crystal; method; remark; electron barrier from the first layer into the second [eV]
InAs/GaSb₀.₄₃₇₅As₀.₅₆₂₅ heterojunction, pseudomorphic on InP(001); ML-HSE06+SOC; this method failed a lab check; 0.58
Zn₀.₆₈₇₅Cd₀.₃₁₂₅S₀.₈₁₂₅Se₀.₁₈₇₅/In₀.₂₅Al₀.₅₆₂₅Ga₀.₁₈₇₅As heterojunction, pseudomorphic on GaAs(001); ML-HSE06+SOC; this method failed a lab check; 0.44
InP/InP₀.₃₇₅As₀.₆₂₅ heterojunction, pseudomorphic on InP(110); ML-HSE06+SOC; this method failed a lab check; -0.23
Ga₀.₀₆₂₅In₀.₉₃₇₅As/Ga₀.₆₂₅Al₀.₃₇₅Sb heterojunction, pseudomorphic on InP(001); ML-HSE06+SOC; this method failed a lab check; 1.08
CdSe/In0.5Al0.5As0.6875Sb0.3125 on Hg0.3125Mg0.6875Se(001); ML-HSE06+SOC; this method failed a lab check; 0.68
Al0.3125Ga0.6875As0.0625P0.9375/GaP on GaAs(001); ML-HSE06+SOC; this method failed a lab check; 0.03
In0.25Al0.6875Ga0.0625N/ZnO on GaN(10−10); ML-HSE06+SOC; this method failed a lab check; -0.40
In₀.₁₂₅Al₀.₅Ga₀.₃₇₅As₀.₂₅Sb₀.₇₅/Ga₀.₇₅In₀.₂₅Sb heterojunction, pseudomorphic on InAs(001); ML-HSE06+SOC; this method failed a lab check; -0.29
Al₀.₇₅In₀.₂₅P/Ga₀.₆₈₇₅Al₀.₃₁₂₅As heterojunction, pseudomorphic on GaAs₀.₈₇₅P₀.₁₂₅(001); ML-HSE06+SOC; this method failed a lab check; 0.36
Cd₀.₈₁₂₅Zn₀.₁₈₇₅Se/CdSe₀.₈₇₅S₀.₁₂₅ heterojunction, pseudomorphic on InP(001); ML-HSE06+SOC; this method failed a lab check; -0.11
MgS/In₀.₆₈₇₅Ga₀.₃₁₂₅As₀.₁₂₅P₀.₈₇₅ heterojunction, pseudomorphic on GaP₀.₂₅Sb₀.₇₅(110); ML-HSE06+SOC; this method failed a lab check; -0.89
Zn₀.₅₆₂₅Hg₀.₄₃₇₅Te/Mg₀.₉₃₇₅Hg₀.₀₆₂₅Te heterojunction, pseudomorphic on CdTe(001); ML-HSE06+SOC; this method failed a lab check; 1.14